Note: every value here is a machine-learned estimate of the named method's result; none was calculated or measured. Some random noise has been added.

Note on Ba on Mo's site next to interstitial Cl in 2H-MoS2 (P63/mmc): pairing energy for neutral defects (positive if bound) with ML-estimated HSE06 is 1.56 eV.
With exchange and correlation described by ML-estimated HSE06, the association energy (energy released on pairing) for neutral defects for the copper–cobalt complex (Cuᵢ–Co_Si) in diamond cubic elemental silicon (Fd3̄m, no. 227) is 2.0 eV.
Method: ML-estimated r2SCAN; property: interface segregation energy (referenced to the dopant inside the semiconductor, negative if the best interface site attracts it); structure: the Ru/SiGe(100) interface with the tungsten interstitial (remark: an idealized interface); value: about -2.94 eV.
In ML-estimated HSE06, the E_b (neutral defects, positive = bound) associated with a complex of O replacing Ge and Co replacing Si in zincblende GeSi (alloy in an ordered configuration) is about 1.9 eV.
The ML-estimated r2SCAN functional places the dopant segregation energy for an extra palladium atom between lattice sites at the junction of Yb and SiGe(100) (remark: an idealized interface) at -2.4 eV.
In the ML-estimated HSE06 description of H on Ge's site next to Ni on Ge's site in diamond-cubic Ge (Fd-3m), the pair binding energy (neutral defects, > 0 is attractive) is about 0.9 eV.
We report the ML-estimated HSE06 capture energy (drop in energy on adding one neutral interstitial to the neutral cluster) for one copper atom in an interstitial position attached to the dopant-decorated vacancy Be2V in Si as 2.76 eV.
The entry for a substitutional vanadium impurity complexed with a substitutional Cl impurity in elemental silicon (Si) records the ML-estimated HSE06 binding energy (positive if they attract) (between neutral defects) as about 2.1 eV.
